Surrogate-model predictions

surrogate r2SCAN+rVV10 predicts that Pd(111) on Al-ended Ti3AlC2(0001) (312 MAX structure) (remark: this method has passed no lab check, and failed one on pairs that react) has an ideal work of separation of 4.67 J/m².
surrogate r2SCAN+rVV10 gives Pm-3m SrMnO3(111) on R-3c LaAlO3(0001) an ideal work of separation of 1.99 J/m².
surrogate r2SCAN+rVV10 gives cubic ZrIr<sub>3</sub>(111) on top of tetragonal TiAl(001) an ideal work of separation of 5.48 J/m².
surrogate r2SCAN+rVV10 predicts that hexagonal TaB<sub>2</sub>(0001) on top of orthorhombic Si<sub>2</sub>N<sub>2</sub>O(110) (remark: this method failed a lab check: work of separation) has an ideal work of separation of 2.65 J/m².
surrogate r2SCAN+rVV10 predicts that cubic HfMo<sub>2</sub>(111) on top of orthorhombic RuB<sub>2</sub>(100) has an ideal work of separation of 5.62 J/m².
surrogate r2SCAN+rVV10 gives cubic RuAl(110) on top of SiO<sub>2</sub>(001) (P4<sub>1</sub>2<sub>1</sub>2) (remark: this method failed a lab check: work of separation) an ideal work of separation of 1.78 J/m².
surrogate r2SCAN+rVV10 predicts that I-42d AgInS2(110) on Fm-3m Ba2MgWO6(110) has an ideal work of separation of 0.68 J/m².
surrogate r2SCAN+rVV10 gives cubic AcH<sub>2</sub>(111) on top of tetragonal CuAu(101) an ideal work of separation of 2.08 J/m².